Pbcn Mo2C(010) on Pm-3m SrTl(110); ML-r2SCAN+rVV10 (remark: this method failed a lab check); work of separation: 2.4 J/m^2
cubic C(100) grown on tetragonal SrCu2O2(100); ML-r2SCAN+rVV10 with HSE06 band edges; hole barrier from C into SrCu2O2: -0.6 eV